Machine-learning estimates, not calculations

SiC (P63mc), migration of interstitial Cr, 4H, charge +3 by ML-estimated r2SCAN → migration energy 3.08 eV